# Learned estimates of DFT results for real and hypothetical materials (not calculations)

With ML-DFT (r2SCAN), we obtain for amorphous Si70Fe30 oxide (remark: a learned potential made the glass) a DC dielectric constant of 5.22. With ML-DFT (r2SCAN), we obtain for amorphous Ge22Se68S10 (at.%) (remark: a learned potential made the glass) a DC dielectric constant of 7.32. Calculations on amorphous (La2O3)0.961(HfO2)0.039 with ML-DFT (r2SCAN) (remark: a learned potential made the glass) yield a DC dielectric constant of 26.6. Calculations on amorphous Si68Y17Al15 oxynitride with 39% N with ML-DFT (r2SCAN) (remark: a learned potential made the glass) yield a DC dielectric constant of 8.9. With ML-DFT (r2SCAN), we obtain for Ga63Al28Zn9 glass (at.%) (remark: a learned potential made the glass) a DC dielectric constant of 17.2. Calculations on amorphous (Y2O3)0.331(HfO2)0.406(Al2O3)0.173(ZrO2)0.09 with ML-DFT (r2SCAN) (remark: a learned potential made the glass) yield a DC dielectric constant of 17.3. With ML-DFT (r2SCAN), we obtain for amorphous Ge20Te39Se41 (at.%) (remark: a learned potential made the glass) a DC dielectric constant of 15.0. Calculations on amorphous Si0.96Ca0.04O0.747N0.809 with ML-DFT (r2SCAN) (remark: a learned potential made the glass) yield a DC dielectric constant of 6.70. With ML-DFT (r2SCAN), we obtain for amorphous (TeO2)0.54(TiO2)0.24(ZrO2)0.13(SiO2)0.09 (remark: a learned potential made the glass) a DC dielectric constant of 19.3. Calculations on amorphous B43Si34N23 (mass density 2.247 g cm⁻³) with ML-DFT (r2SCAN) (remark: a learned potential made the glass) yield a DC dielectric constant of 14.5. With ML-DFT (r2SCAN), we obtain for amorphous Si0.8Al0.13Y0.07O1.382N0.345 (remark: a learned potential made the glass) a DC dielectric constant of 6.02. With ML-DFT (r2SCAN), we obtain for amorphous Ge23Si10Se67 (at.%) (remark: a learned potential made the glass) a DC dielectric constant of 7.11.